Estimates, from a fitted model

Columns: ML-estimated energy gap [eV]; ML-estimated atomic volume Ω [Å³ per atom]; ML-estimated Debye characteristic temperature [kelvins]; ML-estimated high-frequency permittivity; ML-estimated highest optical mode frequency [cm⁻¹]
Na14As2N6O3 | 2.25 14.65 410 3.2 790
InSb2Te4H | 0.73 28.9 160 22 610
Tl3P3SO13 | 5.01 15.06 230 2.9 1400
PdSO3 (P21/m) | 2.62 14.79 220 3.9 1000
Ba4Ge0.75Sn0.25As4 | 0.83 33.1 200 9 240
SbCl6 | 2.84 30.8 140 3.3 420
Hf0.99Mn0.01S2 | 2.02 22.3 230 7.1 330
CdGa4Sb4Te0.4Se0.6 (R3m) | 0.76 28.6 240 13 240
Tl2SeCl6 | 2.52 27.1 150 4.6 320
Cd4CCl6Se | 3.43 24.8 170 3.7 720
Ba2P2Se5 | 2.02 29.0 180 6.3 420
TiCo0.17Ni0.83O3 | 2.35 10.14 590 5.1 740
CoN2 | 1.25 8.20 710 15 1100
Mg2YbRuO6 | 1.50 10.96 500 5.0 740
PtBr2 | 1.87 27.1 120 5.9 250
Cs3VW3O13 | 2.69 17.06 250 3.7 1000